Crystal & Functional & Remark & Average coordination number of the cations \\
\hline
amorphous TiO1.58N0.28 & ML-r2SCAN+rVV10 & a learned potential made the glass & 5.52 \\
amorphous Hf73La27 oxynitride with 65% N & ML-r2SCAN+rVV10 & a learned potential made the glass & 5.69 \\
amorphous Nb2O5-SnO2-HfO2-Al2O3 (40 mol% SnO2, 17.1 mol% HfO2 and 2.9 mol% Al2O3, balance Nb2O5) & ML-r2SCAN+rVV10 & a learned potential made the glass & 5.72 \\
amorphous TiO2-Bi2O3-ZrO2 (14.7 mol% ZrO2 and 13 mol% Bi2O3, balance TiO2) & ML-r2SCAN+rVV10 & a learned potential made the glass & 5.87 \\
amorphous Al2O3/La2O3-doped SiO2 (8.4 mol% Al2O3 and 3.9 mol% La2O3) & ML-r2SCAN+rVV10 & a learned potential made the glass & 4.18 \\
amorphous SiO2-TiO2-ZnO (23 mol% TiO2 and 17 mol% ZnO, balance SiO2) & ML-r2SCAN+rVV10 & a learned potential made the glass & 4.18 \\
amorphous Al2O3-B2O3-SiO2-Sc2O3 (28.5 mol% Al2O3, 28.5 mol% B2O3 and 5.7 mol% Sc2O3, balance SiO2) & ML-r2SCAN+rVV10 & a learned potential made the glass & 3.90 \\
amorphous Al2O3-ZrO2-Ta2O5 (26.1 mol% ZrO2 and 2.6 mol% Ta2O5, balance Al2O3) & ML-r2SCAN+rVV10 & a learned potential made the glass & 4.94 \\
amorphous HfO2-BaO-Al2O3 (28.4 mol% BaO and 9.3 mol% Al2O3, balance HfO2) & ML-r2SCAN+rVV10 & a learned potential made the glass & 6.11 \\
amorphous Bi2O3/La2O3-doped TiO2 (9.6 mol% Bi2O3 and 3.4 mol% La2O3) & ML-r2SCAN+rVV10 & a learned potential made the glass & 5.88 \\
amorphous Ti0.77Hf0.17Si0.06O2 & ML-r2SCAN+rVV10 & a learned potential made the glass & 5.69 \\
amorphous HfO2-La2O3-Ta2O5 (27 mol% La2O3 and 4.6 mol% Ta2O5, balance HfO2) & ML-r2SCAN+rVV10 & a learned potential made the glass & 6.58 \\
amorphous Ta2O5-doped HfO2 (19.8 mol% Ta2O5) & ML-r2SCAN+rVV10 & a learned potential made the glass & 6.26 \\
amorphous Si0.69Zr0.19B0.12O1.14N0.54 & ML-r2SCAN+rVV10 & a learned potential made the glass & 4.16 \\
amorphous Ni77Al23 oxide & ML-r2SCAN+rVV10 & a learned potential made the glass & 4.62 \\
amorphous Te60Ta40 oxide & ML-r2SCAN+rVV10 & a learned potential made the glass & 4.69 \\